Predictions of a model fitted to DFT for known or invented materials (not simulated directly):

Compound & Symmetry & Case & Functional & Result \\
\hline
gallium (Ga) & P6/mmm & Cu in dilute solid solution & ML-r2SCAN & heat of solution ΔH$_{sol}$ from the pure element 0.18 eV \\
SrAgIn4 & Cmcm & - & ML-r2SCAN+rVV10 & bulk modulus 50.3 GPa \\
Al$_2$SnLa$_5$ & I4/mcm & - & ML-r2SCAN & Drude plasma frequency 1.76 eV \\
CsC4O3N2H4I & P-1 & - & ML-r2SCAN & modulus of elasticity in shear 5.0 GPa \\
C$_2$H$_5$IN$_6$PbS & P2$_1$/c & - & ML-r2SCAN+rVV10 & electron effective mass m* 2.9 mₑ \\
V$_3$GeSb$_2$ & Cmcm & - & ML-PBEsol & modulus of elasticity in shear 72 GPa \\
Cu$_2$Pb$_6$S$_7$ & R$\bar{3}$ & temperature: 300 & ML-r2SCAN+rVV10 & isotopically pure average lattice thermal conductivity at 300 K (r2SCAN, BTE) 0.68 W/mK \\
lead fluoride (PbF$_2$) & Fm$\bar{3}$m & - & ML-PBE0 & estimated bandgap 6.35 eV \\